Machine-learning estimates, not calculations

surrogate r2SCAN+rVV10 gives P63/mmc Ho(10-10) on top of P-3m1 MgBr2(0001) (remark: this method failed a lab check: work of separation) a work of separation (WoS) of 0.39 J m-2.
surrogate r2SCAN+rVV10 predicts that Pm-3m PrCd(110) on P63/mmc BN(0001) (remark: this method failed a lab check: work of separation) has a work of separation (WoS) of 0.31 J m-2.
surrogate r2SCAN+rVV10 predicts that I4/mmm WSi2(101) on top of P6/mmm YCo5(11-21) has a work of separation (WoS) of 4.08 J m-2.
surrogate r2SCAN+rVV10 predicts that Fm-3m PaN(100) on top of Fm-3m Au(111) has a work of separation (WoS) of 2.62 J m-2.
surrogate r2SCAN+rVV10 predicts that P21/m Ta2Se3(10-1) on F-43m ZnSe(110) (remark: this method failed a lab check: work of separation) has a work of separation (WoS) of 0.31 J m-2.
surrogate r2SCAN+rVV10 gives P-3m1 Ta2C(0001) on R-3c LaAlO3(0001) (remark: this method failed a lab check: work of separation) a work of separation (WoS) of 1.25 J m-2.
surrogate r2SCAN+rVV10 predicts that Pnma Nb2C(011) on top of Fm-3m Al(100) has a work of separation (WoS) of 3.08 J m-2.
surrogate r2SCAN+rVV10 gives I4/mcm Pt3Ge(112) on top of Fd-3m Ge(110) (remark: this method failed a lab check: work of separation) a work of separation (WoS) of 2.54 J m-2.
surrogate r2SCAN+rVV10 gives Imm2 Cu2SnTe3(101) on top of P-3m1 PtS2(0001) (remark: this method failed a lab check: work of separation) a work of separation (WoS) of 0.53 J m-2.
surrogate r2SCAN+rVV10 gives I4/m Ti5Te4(100) on top of Fm-3m ScB12(110) a work of separation (WoS) of 1.48 J m-2.
surrogate r2SCAN+rVV10 gives C2/m NbSb2(10-1) on top of Fm-3m ThN(100) a work of separation (WoS) of 1.72 J m-2.
surrogate r2SCAN+rVV10 predicts that I4/mmm MoSi2(110) on top of P-3m1 Co2AlSi2(01-11) has a work of separation (WoS) of 3.15 J m-2.